In place of calculations or measurements, all entries below give a machine-learned model's estimate of what the named method would yield. Some random noise has been added.

Here the binding energy Eb (neutral defects, positive if bound) for a Na–P defect pair (Na(i)–P(N)) in c-BN is given by ML-DFT-HSE06 as 1.1 eV.
Property: relaxed film-substrate work of separation; system: TiSi-terminated Ti5Si3(0001) (Mn5Si3 structure) covered first with hydrogen at a dose of 6.3e14 cm^-2 and then with Cu(001) (remark: this method has passed no lab check, and failed one on pairs that react); ML-r2SCAN+rVV10 value: about 2.73 J m⁻².
[ML-DFT-r2SCAN] The relaxed work of adhesion for an interface holding 8.2e14 chlorine atoms per square centimetre between Ag(111) and HfO2(111) (baddeleyite structure) (remark: not checked against measurements) is 0.2 J m⁻².
When the Cu3Au(111)/VB(101) (CrB structure) interface after the addition of 7.4 atoms of fluorine per square nanometre (remark: not checked against measurements) is treated with ML-DFT-r2SCAN, the work of separation (relaxed, with the impurity staying on whichever surface gives the lower energy) is 0.7 J m⁻².
The ML-DFT-HSE06 binding energy of the complex (neutral pair from neutral constituents, isolated defects minus complex) for the palladium-niobium pair (Pd_Zn–Nb_i) in ZnSe is 2.8 eV.
What does ML-DFT-r2SCAN give for the segregation energy (best interface site versus semiconductor bulk, negative values favour pile-up) of the Eu/SiGe(100) heterointerface hosting the Ta_i defect (remark: an idealized interface)? about -3.2 eV.
Note that the ML-DFT-HSE06 binding energy (positive if they attract) (between neutral defects) for a vacancy of O next to interstitial Na in hexagonal La2O3 (P-3m1) is 1.8 eV.
For the interface segregation energy (lowest-energy interface site minus semiconductor bulk site) of interstitial tantalum at the interface of Si(110) with an overlayer of ScGe (remark: an idealized interface), ML-DFT-r2SCAN yields -3.2 eV.
Our ML-DFT-HSE06 estimate of the pairing energy (isolated defects minus complex) for neutral pair from neutral constituents for a vacancy of O next to C on Hf's site in HfO2 (Pca21) is 0.06 eV.
For reference, the ML-DFT-HSE06 vacancy-dopant cluster binding energy (amount by which the neutral cluster lies below all its isolated neutral parts) for a single N2SeV defect in diamond cubic silicon (Fd-3m, cubic) is 7.55 eV.
For the minimum segregation energy (interface minus semiconductor interior, at the most favourable site) for V2H on Si(100) with boron on the Si sublattice at the interface (remark: an idealized interface), the ML-DFT-r2SCAN value is -0.7 eV.
The ML-DFT-HSE06 pairing energy (neutral defects, energy released on pairing) for a complex of an Al interstitial defect and a Hf interstitial defect in zincblende Si0.5Ge0.5 (F-43m, cubic, compositionally ordered alloy) is 0.9 eV.
For a system consisting of a substitutional Bi impurity at the N site complexed with interstitial Ta in zinc-blende BN, the ML-DFT-HSE06 complex binding energy (positive if bound) for neutral defects is 0.7 eV.
Applied to the complex formed by a chlorine atom occupying an arsenic lattice site and a phosphorus atom occupying an arsenic lattice site (ClAs–PAs) in AlAs, ML-DFT-HSE06 gives the binding energy of the complex (neutral pair from neutral constituents, positive = bound) as 0.44 eV.
